Estimated by a model fitted to DFT

When the Ti$_{3}$Ge(110) (I-4)/Sn(110) (I4$_{1}$/amd) interface is calculated with ML-r2SCAN+rVV10, the W$_{sep}$ is 2.17 J m⁻².
We ran ML-r2SCAN+rVV10 on the TaSe$_{3}$(10-1) (P2$_{1}$/m)/MoTe$_{2}$(0001) (P6$_{3}$/mmc) interface (remark: this method failed a lab check: work of separation) and found that its W$_{sep}$ is 0.25 J m⁻².
When Pm-3m YPd3(100) on P6322 Ni3N(0001) is calculated with ML-r2SCAN+rVV10, the W$_{sep}$ is 3.62 J m⁻².
We ran ML-r2SCAN+rVV10 on the CdSe(10-10) (P6$_{3}$mc)/PbS(100) (Fm-3m) interface and found that its W$_{sep}$ is 0.41 J m⁻².
When the Nb$_{5}$Se$_{4}$(110) (I4/m)/Pb(100) (Fm-3m) interface is calculated with ML-r2SCAN+rVV10, the W$_{sep}$ is 0.82 J m⁻².
We ran ML-r2SCAN+rVV10 on the NiSb$_{2}$(010) (Pnnm)/HfO$_{2}$(100) (Pca2$_{1}$) interface (remark: this method failed a lab check: work of separation) and found that its W$_{sep}$ is 0.43 J m⁻².
When Fd-3m LaNi2(110) on Fm-3m Al(111) is calculated with ML-r2SCAN+rVV10, the W$_{sep}$ is 2.71 J m⁻².
We ran ML-r2SCAN+rVV10 on the LiPd(10-10) (P-6m2)/YZn(100) (Pm-3m) interface and found that its W$_{sep}$ is 3.57 J m⁻².
We ran ML-r2SCAN+rVV10 on the Cr$_{2}$AlC(0001) (P6$_{3}$/mmc)/TiAl(101) (P4/mmm) interface and found that its W$_{sep}$ is 5.33 J m⁻².
We ran ML-r2SCAN+rVV10 on the Ti$_{5}$Te$_{4}$(100) (I4/m)/CsICl$_{2}$(10-11) (R-3m) interface (remark: this method failed a lab check: work of separation) and found that its W$_{sep}$ is 1.65 J m⁻².
We ran ML-r2SCAN+rVV10 on the Ti$_{6}$Ge$_{5}$(010) (Ibam)/NaRhO$_{2}$(0001) (R-3m) interface (remark: this method failed a lab check: work of separation) and found that its W$_{sep}$ is 0.87 J m⁻².
We ran ML-r2SCAN+rVV10 on the ZrTe$_{2}$(0001) (P-3m1)/Ni$_{3}$S$_{2}$(01-12) (R32) interface and found that its W$_{sep}$ is 1.07 J m⁻².
When P4mm BaTiO3(110) on Pnma Na2S5(110) is calculated with ML-r2SCAN+rVV10, the W$_{sep}$ is 0.54 J m⁻².
When the BaAu$_{2}$P$_{4}$(001) (Fddd)/KNdTe$_{2}$(10-14) (R-3m) interface is calculated with ML-r2SCAN+rVV10, the W$_{sep}$ is 0.62 J m⁻².
When P63/mcm Zr5Si3(10-11) on Im-3m Nb(110) is calculated with ML-r2SCAN+rVV10, the W$_{sep}$ is 3.69 J m⁻².
We ran ML-r2SCAN+rVV10 on P6222 NbSi2(10-10) on P21/m HfSe3(001) (remark: this method failed a lab check: work of separation) and found that its W$_{sep}$ is 1.36 J m⁻².
We ran ML-r2SCAN+rVV10 on P63/mmc NiSb(10-10) on Pm-3m Ti3InN(111) and found that its W$_{sep}$ is 2.39 J m⁻².
We ran ML-r2SCAN+rVV10 on the SiC(100) (F-43m)/Cu$_{2}$ZnSiTe$_{4}$(001) (I-42m) interface and found that its W$_{sep}$ is 2.58 J m⁻².
When Pb(111) on top of VB(111) is calculated with ML-r2SCAN+rVV10 (remark: this method has passed no lab check, and failed one on pairs that react), the W$_{sep}$ is 1.72 J m⁻².
We ran ML-r2SCAN+rVV10 on Fd-3m YPt2(111) on Cmcm ScGe(001) and found that its W$_{sep}$ is 2.95 J m⁻².
When the VTc(110) (Pm-3m)/Zr$_{3}$Ge(100) (P4$_{2}$/n) interface is calculated with ML-r2SCAN+rVV10, the W$_{sep}$ is 3.88 J m⁻².
We ran ML-r2SCAN+rVV10 on P4/mmm MnIr(101) on P-31m Ta2N(0001) and found that its W$_{sep}$ is 5.3 J m⁻².
We ran ML-r2SCAN+rVV10 on the ZrB$_{2}$(0001) (P6/mmm)/PrOCl(001) (P4/nmm) interface (remark: this method failed a lab check: work of separation) and found that its W$_{sep}$ is 0.95 J m⁻².
We ran ML-r2SCAN+rVV10 on the Cr$_{2}$AlC(10-10) (P6$_{3}$/mmc)/Ta$_{3}$B$_{2}$(110) (P4/mbm) interface and found that its W$_{sep}$ is 3.47 J m⁻².